Machine-learning estimates, not calculations

Crystal  Symmetry  System  Functional  Remark  Result
alpha-Al2O3  -  Fe_Al-Si_Al complex  ML-HSE06  shallow levels aren't counted  transition level for +3/+2 relative to the VBM 0.06 eV
3C-SiC  F-43m  Ge on Si's site next to vanadium (V, which isn't a vacancy) on C's site  ML-predicted HSE06  shallow levels aren't counted  (+1/0) charge transition level above the VBM 1.89 eV
wurtzite AlN  -  Ca_Al-P_N complex  estimated HSE06  shallow levels aren't counted  +3/+2 thermodynamic level (from VBM) 0.95 eV
β-Ga2O3  -  Ba on Ga's site next to Ti on Ga's site  estimated HSE06  shallow levels aren't counted  +1/0 level, VBM-referenced 0.93 eV
diamond-cubic Ge  Fd-3m  nearest-neighbour configuration of Au occupying one Ge site and a single F interstitial  ML-estimated HSE06  shallow levels aren't counted  ε(-1/-2) − E_V 0.48 eV
HfZrO4  Pc  N on O's site next to a vacancy of Hf, an ordered alloy  estimated HSE06  shallow levels aren't counted  transition level for -2/-3 relative to the VBM 2.91 eV
monoclinic ZrO2  -  complex of C substituting for O and a Cr atom at an interstitial site  surrogate HSE06  shallow levels aren't counted  transition level above valence band (0/-1) 3.62 eV
C  Fd-3m  vanadium (V, which isn't a vacancy) on C's site next to interstitial Na  ML-HSE06  shallow levels aren't counted  ε(+2/+1) − Ev 1.17 eV
α-quartz SiO2  -  vacancy of Si next to interstitial F  ML-predicted HSE06  shallow levels aren't counted  ε(0/-1) above the valence band maximum 2.59 eV
wurtzite GaN  P63mc  missing N atom next to a Mn_i interstitial  ML-estimated HSE06  shallow levels aren't counted  transition level above valence band (+2/+1) 1.76 eV
2H-WSe2  -  F_Se-O_Se complex  ML-HSE06  shallow levels aren't counted  transition level above valence band (0/-1) 1.4 eV
c-Si  -  substitutional Ag on the Si sublattice next to Ag at a Si site  ML-HSE06  shallow levels aren't counted  E(-1/-2) − E_VBM 1.05 eV
monoclinic HfO2  -  Ti-on-Hf substitution adjacent to one H atom in an interstitial position  ML-HSE06  shallow levels aren't counted  transition level above valence band (+1/0) 3.36 eV
bixbyite Y2O3  -  Mo in place of one Y atom next to Zn replacing an Y atom  ML-predicted HSE06  shallow levels aren't counted  +1/0 thermodynamic level (from VBM) 2.9 eV
crystalline InGaZnO4, with Ga and Zn ordered in rows  -  complex of substitutional potassium on the gallium sublattice and sodium at an indium site  ML-predicted HSE06  shallow levels aren't counted  thermodynamic charge transition level (-1/-2) from the valence band 1.19 eV
zinc-blende GaP  -  V_P-C_i pair  estimated HSE06  shallow levels aren't counted  transition level above valence band (-2/-3) 2.18 eV
Si2N2O  Cmc21  Al substituting for Si paired with P replacing an O atom  ML-estimated HSE06  shallow levels aren't counted  energy of the 0/-1 transition above the valence band top 2.18 eV
β-Si3N4  -  substitutional Re on the Si site and an interstitial H atom side by side  ML-predicted HSE06  shallow levels aren't counted  transition level above valence band (-1/-2) 4.7 eV
cuprite Cu2O  -  Sn on the Cu sublattice and one S atom in place of a host O atom on neighbouring sites  estimated HSE06  shallow levels aren't counted  transition level for 0/-1 relative to the VBM 1.81 eV
h-BN  P63/mmc  C_B-Si_B complex  ML-HSE06  shallow levels aren't counted  thermodynamic 0/-1 level above the valence band 4.79 eV
HfSiO4  I41/amd  Mg on the Si sublattice next to the Sn-on-Si substitution  estimated HSE06  shallow levels aren't counted  energy of the -2/-4 transition above the valence band top 6.3 eV
zinc-blende AlAs  -  Hf at an Al site paired with a Si_Al substitution  ML-estimated HSE06  shallow levels aren't counted  position of the +2/+1 level above the VBM 1.6 eV
bulk 2H-MoS2  -  O substituting for S adjacent to the C interstitial  ML-HSE06  shallow levels aren't counted  transition level above valence band (+1/0) 0.89 eV
zincite (ZnO)  -  nearest-neighbour configuration of Sn on the Zn sublattice and the Li interstitial  ML-predicted HSE06  shallow levels aren't counted  energy of the +3/+1 transition above the valence band top 1.92 eV